Surrogate-model predictions

| formula | functional | remark | result |
|---|---|---|---|
| R-3m MoB2(10-11) on Immm Ti3B4(001) | ML-estimated r2SCAN+rVV10 | - | work of separation per unit area 4.91 J m⁻² |
| cubic PaIr₃(110) with an orthorhombic TaNi₃(010) overlayer | ML-estimated r2SCAN+rVV10 | - | work of separation per unit area 5.11 J m⁻² |
| cubic LaPt₂(111) with a hexagonal NbGe₂(10-11) overlayer | ML-estimated r2SCAN+rVV10 | - | work of separation per unit area 2.85 J m⁻² |
| Pm-3m TmIn3(110) on Im-3m K(110) | ML-estimated r2SCAN+rVV10 | - | work of separation per unit area 0.95 J m⁻² |
| tetragonal Nb₅Si₃(110) with a cubic VH₂(111) overlayer | ML-estimated r2SCAN+rVV10 | - | work of separation per unit area 3.24 J m⁻² |
| Fm-3m Pb(111) on P63/mmc Nb2GaC(10-10) | ML-estimated r2SCAN+rVV10 | - | work of separation per unit area 1.26 J m⁻² |
| tetragonal Cu₂CdSiTe₄(001) with a cubic YH₂(111) overlayer | ML-estimated r2SCAN+rVV10 | this method failed a lab check: work of separation | work of separation per unit area 0.85 J m⁻² |
| cubic ZrRu(100) with a hexagonal NbSi₂(0001) overlayer | ML-estimated r2SCAN+rVV10 | - | work of separation per unit area 4.87 J m⁻² |
| cubic KBr(100) with a rhombohedral HgIn(01-12) overlayer | ML-estimated r2SCAN+rVV10 | this method failed a lab check: work of separation | work of separation per unit area 0.28 J m⁻² |
| Im-3m Mo(110) on Pm-3m FeNi3(110) | ML-estimated r2SCAN+rVV10 | - | work of separation per unit area 5.32 J m⁻² |
| orthorhombic BaZnF₄(010) with a tetragonal FePt(100) overlayer | ML-estimated r2SCAN+rVV10 | this method failed a lab check: work of separation | work of separation per unit area 0.58 J m⁻² |
| SiO₂(101) (P4₁2₁2) with a tetragonal In(101) overlayer | ML-estimated r2SCAN+rVV10 | this method failed a lab check: work of separation | work of separation per unit area 1.67 J m⁻² |
| cubic TbN(100) with a hexagonal LiO(10-10) overlayer | ML-estimated r2SCAN+rVV10 | - | work of separation per unit area 2.15 J m⁻² |
| orthorhombic Rh₂O₃(100) with a cubic LaRu₂(100) overlayer | ML-estimated r2SCAN+rVV10 | this method failed a lab check: work of separation | work of separation per unit area 3.74 J m⁻² |
| orthorhombic BaCu₂Se₂(001) with a hexagonal LiPd(10-11) overlayer | ML-estimated r2SCAN+rVV10 | this method failed a lab check: work of separation | work of separation per unit area 2.19 J m⁻² |
| Cmce Ga(100) on Fd-3m TiW(100) [bcc (100)] | ML-estimated r2SCAN+rVV10 | - | work of separation per unit area 3.45 J m⁻² |
| rhombohedral PdCoO₂(0001) with an orthorhombic LaRh(010) overlayer | ML-estimated r2SCAN+rVV10 | - | work of separation per unit area 4.23 J m⁻² |
| R-3m HgIn(11-20) on P63/mmc Zr2InN(0001) | ML-estimated r2SCAN+rVV10 | - | work of separation per unit area 2.9 J m⁻² |
| P4/mmm CuAu(110) on P63mc CdS(10-10) | ML-estimated r2SCAN+rVV10 | this method failed a lab check: work of separation | work of separation per unit area 1.19 J m⁻² |
| Ca(001)/C-terminated tungsten carbide-structured WC(0001) interface | ML-estimated r2SCAN+rVV10 | this method has passed no lab check, and failed one on pairs that react | interface separation energy 3.63 J m⁻² |
| I4/mmm TaNi2(110) on P63/mmc Hf3Al3C5(0001) | ML-estimated r2SCAN+rVV10 | - | work of separation per unit area 3.73 J m⁻² |
| cubic BaMoO₃(100) with a cubic TiW(100) [bcc (100)] overlayer | ML-estimated r2SCAN+rVV10 | - | work of separation per unit area 3.6 J m⁻² |
| cubic ZrN(100) with a hexagonal Ti(0001) overlayer | ML-estimated r2SCAN+rVV10 | - | work of separation per unit area 3.47 J m⁻² |
| R-3m RbLuSe2(10-14) on P21/c Mg3P2O8(011) | ML-estimated r2SCAN+rVV10 | - | work of separation per unit area 0.65 J m⁻² |